Approximate values from a learned model for materials that may not exist

At the ML-r2SCAN+rVV10 with HSE06 band edges level, a Ti(10-10) contact to 1L MoSSe (S side down) (remark: this method failed a lab check) shows an n-type Schottky barrier height of 1.07 eV. According to ML-r2SCAN with HSE06 band edges, an arsenic-on-tin antisite defect in SnGa2CdAs2P2 in Cc, no. 9 (remark: further charges may be stable) has a (0/−) charge transition level above the VBM of 1.25 eV. At the ML-HSE06 + SOC level, the Zn0.3125Cd0.125Mg0.5625S0.4375Se0.5625–InxGa1−xP (x = 0.8125) heterointerface on a (001) In0.5Ga0.5As substrate (remark: this method failed a lab check) shows a conduction band discontinuity ΔE_c (positive if higher in In0.8125Ga0.1875P) of -0.46 eV. According to ML-r2SCAN+rVV10, bilayer Y2Te2O7F2 (remark: this method failed a lab check) has an interfacial work of separation of 0.493 J m-2. At the ML-HSE level, HgCs2O2 in I4/mmm, no. 139 shows a high-frequency dielectric constant of 3.02. At the ML-r²SCAN level, ZnRaGe2N4 in I-4, no. 82 shows a m_h* of 1.37 m₀. At the ML-r2SCAN+rVV10 level, monolayer PdSe2 on Ir(100) shows an unrelaxed work of separation W_sep of 3.36 J m-2. According to ML-r²SCAN, a pair of Ge_Zr and Zr_Ge antisite defects in ZrPb2GeO6 in P4mm, no. 99 (charge: 0) has a formation energy of a close antisite pair of 0.60 eV. According to ML-HSE06 + SOC, the GaAs1−xPx (x = 0.6875)–InxGa1−xP (x = 0.4375) heterointerface on a (110) GaP substrate (remark: this method failed a lab check) has a conduction band discontinuity ΔE_c (positive if higher in In0.4375Ga0.5625P) of -0.24 eV. According to ML-HSE, a sulfur atom occupying a phosphorus lattice site in ZnP2 (zinc diphosphide) in P21/c, no. 14 (remark: further charges may be stable) has a (0/−) charge transition level above the VBM of 1.06 eV. At the ML-HSE06 + SOC level, Zn0.1875Cd0.8125Se/GaAs0.8125P0.1875 on InP(001) (remark: this method failed a lab check) shows a conduction band discontinuity ΔE_c (positive if higher in GaAs0.8125P0.1875) of 0.28 eV. At the ML-r²SCAN level, MoGaGe in P1 shows a bulk modulus B_0 of 165 GPa. According to ML-r²SCAN, Al3Ta3Ti in P-6m2, no. 187 has a shear modulus μ of 91 GPa. At the ML-r2SCAN with HSE06 band edges level, P on Sn's site in TiSn7O16 in Immm (remark: further charges may be stable) shows a (+/0) charge transition level above the VBM of 2.92 eV. According to ML-r²SCAN, PtNi2Si in I4/mcm, no. 140 has a plasma frequency of 2.19 eV. At the ML model of a dielectric-dependent hybrid + SOC level, LaAl0.25Y0.75O3/LaScO3 on BaSnO3(001) (remark: this method failed a lab check) shows a conduction band discontinuity ΔE_c (positive if higher in LaScO3) of -0.54 eV.